Properties predicted by machine learning for possibly hypothetical materials

At the ML-r2SCAN level, Ti2Ta2N3 (C2/m) shows an energy of formation of -1.50 eV/atom.